{"formula": "In9Co2Sn4", "sg": "P-6m2", "xc": "ML-r2SCAN meta-GGA", "predicted bandgap [eV]": 0.0}
{"formula": "orthorhombic As2 Cd1 Ge3 P4 Zn2", "sg": "Fdd2, No. 43", "case": "(010) facet", "xc": "ML-r2SCAN+rVV10", "IP [eV]": 5.4}
{"formula": "orthorhombic Co3 Fe3 Si2", "sg": "Pmmm, No. 47", "case": "(100) facet", "xc": "ML-DFT-LDA", "surface energy per unit area [J m-2]": 2.6}
{"formula": "Ba2ZnTeO6", "sg": "Fm-3m", "case": "(100) surface, from the bulk band edges", "xc": "ML-HSE06 hybrid DFT", "IP [eV]": 5.0}
{"formula": "Hf2IrSi2", "sg": "Immm", "xc": "ML-r2SCAN meta-GGA", "bulk modulus K [GPa]": 195}
{"formula": "orthorhombic Al1 B1 S3", "sg": "Cmc21, No. 36", "xc": "ML-r2SCAN+rVV10", "G-modulus [GPa]": 35}
{"formula": "orthorhombic Al3 Ir3 Sc1 Y2", "sg": "Imma, No. 74", "xc": "ML-r2SCAN meta-GGA", "G-modulus [GPa]": 48}
{"formula": "triclinic F6 O12 Te5", "sg": "P1, No. 1", "xc": "ML-r2SCAN+rVV10", "predicted bandgap [eV]": 1.9}
{"formula": "orthorhombic Co1 Mo1 O6 Se1", "sg": "P21212, No. 18", "xc": "ML-r2SCAN+U+rVV10", "heat of formation [eV per atom]": -1.4}
{"formula": "La0.5Bi0.5Sc0.5In0.5O3/Ba0.5Pb0.5TiO3 interface, (001) orientation, at the in-plane lattice constant of BaSnO3", "xc": "an ML model of a dielectric-dependent hybrid + SOC", "remark": "this method failed a lab check", "valence band discontinuity ΔE_v (positive if higher in La0.5Bi0.5Sc0.5In0.5O3) [eV]": 0.0}
{"formula": "chromium sulfide bromide (001) (Pmmn) grown on Ca4Sb2O(001) (I4/mmm)", "xc": "ML-r2SCAN+rVV10 with HSE06 band edges", "valence band discontinuity ΔE_v (positive if higher in CrSBr) [eV]": -1.7}
{"formula": "rhombohedral ordered Zr0.5Ti0.5O", "sg": "R-3m, No. 166", "xc": "ML-r2SCAN meta-GGA", "remark": "without LO-TO splitting", "highest-frequency Γ mode without LO–TO splitting [1/cm]": 535}
{"formula": "La2Rh3GaGe4", "sg": "P-4m2", "case": "La migration by the vacancy mechanism, path: the easiest", "xc": "ML-r2SCAN on a learned potential's paths", "migration energy barrier [eV]": 3.0}
{"formula": "FrOsF6", "sg": "R-3m", "case": "(0001) surface, from the bulk band edges", "xc": "ML-r2SCAN meta-GGA", "IP [eV]": 6.8}
{"formula": "SrMn3Al14BiF49", "sg": "P4/nmm", "xc": "ML-r2SCAN meta-GGA", "ε_s": 8}
{"formula": "platinum dioxide (100) (Pnnm) grown on molybdenum ditelluride (0001) (P63/mmc)", "xc": "ML-r2SCAN+rVV10 with HSE06 band edges", "valence band discontinuity ΔE_v (positive if higher in PtO2) [eV]": -0.9}
{"formula": "film of YMg(100) (Pm-3m) on chromia(10-11) (R-3c)", "xc": "ML-r2SCAN+rVV10 with HSE06 band edges", "remark": "this method failed a lab check", "n-type Schottky barrier [eV]": 1.5}
{"formula": "tetragonal Co1 La2 O6 Pt1", "sg": "P-42m, No. 111", "xc": "ML-r2SCAN+U and HSE06", "ε_s": 19}
{"formula": "orthorhombic Ba1 Sb1 Te3", "sg": "P212121, No. 19", "xc": "ML-HSEsol", "predicted bandgap [eV]": 0.6}
{"formula": "YAlO3", "sg": "P63/mmc", "case": "(10-11) surface", "xc": "an ML model of the study of adsorption in HSE06 (starting from r2SCAN's structures)", "DFT-HSE06 adsorption energy of atomic hydrogen [eV]": 0.6}
{"formula": "orthorhombic ordered Na1.5Li1.5Sb", "sg": "Imma, No. 74", "xc": "ML-r2SCAN meta-GGA", "r2SCAN-BTE orientationally averaged lattice thermal conductivity at room temperature in the isotopically pure limit [W/mK]": 1.2}
{"formula": "La8Y4ScIn2O9", "sg": "Pm", "xc": "ML-r2SCAN, from the Fermi surface", "mean plasma frequency [eV]": 2.0}
{"formula": "YZnPO", "sg": "R-3m", "case": "Ni on Zn's site", "xc": "ML-HSE06 hybrid DFT", "remark": "further charges may be stable", "trap level E_t − E_v (0/-) [eV]": 0.7}
{"formula": "orthorhombic Cr1 Ge6 Mn3 Re3", "sg": "P2221, No. 17", "xc": "ML-r2SCAN meta-GGA", "G-modulus [GPa]": 84}
{"formula": "amorphous Si0.52Al0.28Y0.2O1.76", "xc": "ML-r2SCAN meta-GGA", "remark": "a learned potential made the glass", "static k value": 7.4}
{"formula": "amorphous Ta52Ni48 oxide", "xc": "ML-r2SCAN with HSE06's shift", "remark": "a learned potential made the glass; this method failed a lab check", "predicted optical gap E_opt from Tauc extrapolation [eV]": 4.5}
{"formula": "MgZnO (Mg content 25%)/gallium nitride interface, (10−10) orientation, at the in-plane lattice constant of ZnO", "xc": "ML-HSE06 + SOC", "remark": "this method failed a lab check", "conduction band discontinuity ΔE_c (positive if higher in GaN) [eV]": 0.0}
{"formula": "Ta2AlC on F-terminated diamond(110)", "xc": "ML-r2SCAN with HSE06 band edges", "remark": "this method failed a lab check", "n-type Schottky barrier [eV]": 0.9}
{"formula": "tetragonal Ba1 Cu1 F1 S1", "sg": "P4/nmm, No. 129", "case": "O substitutional on F", "xc": "ML-r2SCAN with HSE06 band edges", "remark": "further charges may be stable", "trap level E_t − E_v (0/-) [eV]": 0.1}
{"formula": "monoclinic Al2 Ge4 O11", "sg": "C2/c, No. 15", "xc": "ML-r2SCAN meta-GGA", "remark": "without LO-TO splitting", "highest-frequency Γ mode without LO–TO splitting [1/cm]": 1049}
{"formula": "carbon(111) (Fd-3m) grown on zinc oxide (10-10) (P63mc)", "xc": "ML-r2SCAN+rVV10 with HSE06 band edges", "valence band discontinuity ΔE_v (positive if higher in C) [eV]": 0.8}
{"formula": "film of YbPd(110) (Pm-3m) on potassium auride oxide (100) (Pm-3m)", "xc": "ML-r2SCAN+rVV10 with HSE06 band edges", "remark": "this method failed a lab check", "n-type Schottky barrier [eV]": -0.1}